Machine-learning estimates, not calculations

Task: estimate the ML-predicted r2SCAN+rVV10 result for the γ-Sr2GeSe4(010)/orthorhombic Sr2SnS4(010) interface.
Answer: ideal work of separation 1.11 J/m^2

Task: estimate the ML-predicted r2SCAN+rVV10 result for Na(110) on TaN(110) (rock salt structure) (remark: this method has passed no lab check, and failed one on pairs that react).
Answer: ideal work of separation 1.78 J/m^2

Task: estimate the ML-predicted r2SCAN+rVV10 result for the cubic PbSe(100)/rhombohedral Ca2AsI(10-14) interface.
Answer: ideal work of separation 0.99 J/m^2

Q: What does ML-predicted r2SCAN+rVV10 give for the B2 NdZn(110)/1:2 ordered perovskite Ba3MgNb2O9(11-20) interface (remark: this method failed a lab check: work of separation)?
A: The ideal work of separation is 1.37 J/m^2.

Task: estimate the ML-predicted r2SCAN+rVV10 result for R-3m Sr3P2O8(01-12) on R-3c LaAlO3(10-14).
Answer: ideal work of separation 1.25 J/m^2

Q: What does ML-predicted r2SCAN+rVV10 give for the inverse perovskite Ti3InN(100)/hexagonal PdTe(0001) interface?
A: The ideal work of separation is 2.95 J/m^2.

Task: estimate the ML-predicted r2SCAN+rVV10 result for the hexagonal Tc(0001)/cubic BaZrO3(100) interface (remark: this method failed a lab check: work of separation).
Answer: ideal work of separation 1.47 J/m^2

Q: What does ML-predicted r2SCAN+rVV10 give for Ta(110) on Ta3N5(110) (pseudobrookite structure) (remark: this method failed its lab check)?
A: The ideal work of separation is 3.1 J/m^2.